Machine-learning estimates, not calculations

diamond-cubic germanium in Fd-3m, Ni–Sb complex (Ni_i–Sb_Ge)
functional: surrogate hybrid DFT (HSE06)
binding energy of the complex for Sb_Ge (q = +1) + Ni_i (q = 0) ⇌ (Sb_Ge-Ni_i) (q = +1) (isolated defects minus complex): -0.07 eV

wurtzite aluminium nitride, Re–Hf complex (ReAl–HfAl)
functional: surrogate hybrid DFT (HSE06)
remark: shallow levels aren't counted
(+2/+1) charge transition level below the CBM: 2.99 eV

4H-carborundum, Be–O complex (Be_i–O_Si)
functional: ML-hybrid DFT (HSE06)
binding energy of the complex for E_F at the CBM (isolated defects minus complex): 3.08 eV

α-Al2O3 in R-3c, Cd on Al's site next to Zn on Al's site
functional: estimated hybrid DFT (HSE06)
remark: shallow levels aren't counted
(0/-1) charge transition level above the VBM: 1.06 eV

bixbyite In2O3 in Ia-3, Li on In's site next to N on O's site
functional: surrogate hybrid DFT (HSE06)
binding energy of the complex for Li_In (q = -2) + N_O (q = +3) ⇌ (Li_In-N_O) (q = +1) (isolated defects minus complex): 3.75 eV

polar orthorhombic hafnium dioxide, Hf-vacancy-assisted migration of Hf-site B, 5- charge state
functional: surrogate hybrid DFT (HSE06)
migration barrier: 2.21 eV

monoclinic zirconium oxide in P2_1/c, C–Ti complex (C_i–Ti_Zr)
functional: estimated hybrid DFT (HSE06)
remark: shallow levels aren't counted
(-2/-3) charge transition level above the VBM: 4.41 eV

rhombohedral lanthanum aluminum oxide, N_i diffusion, 3+ charge state
functional: surrogate DFT (r2SCAN)
migration barrier: 1.4 eV

zincblende Si0.5Ge0.5 in F-43m, Sb–Li complex (SbSi–LiGe), ordered mixed crystal
functional: surrogate hybrid DFT (HSE06)
binding energy of the complex for neutral pair from neutral constituents (isolated defects minus complex): 2.12 eV

orthorhombic nickel monosilicide, Si-vacancy-assisted migration of Si-site I
functional: ML-predicted DFT (r2SCAN)
migration barrier: 1.82 eV

ordered Hf0.5Zr0.5O2 in Pc, Sr–Al complex (SrZr–AlHf), ordered mixed crystal
functional: surrogate hybrid DFT (HSE06)
remark: shallow levels aren't counted
(0/-1) charge transition level above the VBM: 1.07 eV

diamond (carbon), Co–C complex (Co_i–C_i)
functional: ML-estimated hybrid DFT (HSE06)
binding energy of the complex for neutral pair from neutral constituents (isolated defects minus complex): 3.86 eV